These calculated values have been blurred a little, so none is exact

When interstitial Cl diffusion in monoclinic ZrO$_2$ in P2$_1$/c (singly negative) is calculated with approximate HSE06 hybrid DFT (remark: The r2SCAN search in 240 sites also met a path whose top is at only about 1.1 eV), the migration barrier (within the (1 0 0) plane) is 1.69 eV.
When interstitial Ni diffusion in rutile TiO$_2$ in P4$_2$/mnm (doubly positive, unpaired electrons: 2) is calculated with approximate r2SCAN meta-GGA (remark: By the program's test, r2SCAN's top is a crossing of two electronic states, and not a smooth saddle), the migration barrier (along [0 0 1]) is 1.2 eV.
When the complex formed by substitutional Al on the Ga site and substitutional C on the Ga site in GaN is calculated with approximate HSE06 hybrid DFT, the binding energy (positive if they attract) (Al_Ga(0) + C_Ga(+1) → Al_Ga–C_Ga(+1)) is 0.22 eV.
We ran approximate HSE06 hybrid DFT on an O-site vacancy in bixbyite Sc$_2$O$_3$ and found that its transition level above valence band (+2/+1) is 3.91 eV.
When W on Hf's site next to a vacancy of O in monoclinic HfO2 in P21/c is calculated with approximate HSE06 hybrid DFT, the binding energy (positive if they attract) (W_Hf(0) + v_O(0) → W_Hf–v_O(0)) is 0.62 eV.
We ran approximate HSE06 hybrid DFT on the complex formed by substitutional Ca on the Al site and an Al-site vacancy in alpha-Al$_2$O$_3$ (remark: Ca_Al–v_Al can rearrange into a lower defect; v_Al can rearrange into a lower defect) and found that its binding energy (positive if they attract) (Ca_Al(-1) + v_Al(-2) → Ca_Al–v_Al(-3)) is -0.16 eV.
When the complex formed by substitutional Al on the Si site and substitutional N on the C site in beta-SiC is calculated with approximate HSE06 hybrid DFT (remark: Al_Si(0) may not be converged), the binding energy (positive if they attract) (Fermi level at the valence band's top) is 1.01 eV.
We ran approximate HSE06 hybrid DFT on the complex formed by substitutional S on the N site and a N self-interstitial in AlN and found that its transition level above valence band (+1/0) is 1.11 eV.
When the complex formed by an As substitutional and a P substitutional in Si is calculated with approximate HSE06 hybrid DFT, the transition level above valence band (+1/0) is 0.77 eV.
When F on O's site next to N on O's site in bixbyite In2O3 in Ia-3 is calculated with approximate HSE06 hybrid DFT, the binding energy (positive if they attract) (F_O(+1) + N_O(+1) → F_O–N_O(+2)) is -0.17 eV.
We ran approximate r2SCAN meta-GGA on interstitial Au diffusion in diamond-cubic C in Fd$\bar{3}$m (singly negative) and found that its migration barrier (in all three dimensions) is 7.62 eV.
When Mg on Si's site next to Ti on Si's site in β-Si3N4 in P63/m is calculated with approximate HSE06 hybrid DFT, the transition level above valence band (0/-1) is 0.81 eV.
We ran approximate HSE06 hybrid DFT on the complex formed by substitutional N on the O site and substitutional Ta on the Hf site in HfZrO$_4$ in Pc (ordered alloy) (remark: some electrons of N_O–Ta_Hf(-5) may be the host's own; N_O–Ta_Hf(-5) may not be converged; some electrons of Ta_Hf(-4) may be the host's own) and found that its binding energy (positive if they attract) (N_O(-1) + Ta_Hf(-4) → N_O–Ta_Hf(-5)) is -0.64 eV.
When Mg on Ga's site next to Se on As's site in zinc-blende GaAs in F-43m is calculated with approximate HSE06 hybrid DFT, the binding energy (positive if they attract) (Fermi level at the conduction band's bottom) is 1.05 eV.
We ran approximate r2SCAN meta-GGA on interstitial Ti diffusion in zinc-blende BN in F$\bar{4}$3m (doubly positive) and found that its migration barrier (in all three dimensions) is 1.22 eV.
We ran approximate r2SCAN meta-GGA on interstitial C diffusion in Au and found that its migration barrier (in all three dimensions) is 0.62 eV.
When an O-site vacancy in argutite (GeO$_2$) is calculated with approximate HSE06 hybrid DFT, the transition level above valence band (+2/0) is 2.66 eV.
We ran approximate HSE06 hybrid DFT on the complex formed by substitutional C on the Si site and an interstitial Li atom in alpha-quartz SiO$_2$ in P3$_2$21 (remark: C_Si–Li_i can rearrange into a lower defect) and found that its binding energy (positive if they attract) (C_Si(0) + Li_i(0) → C_Si–Li_i(0)) is 1.66 eV.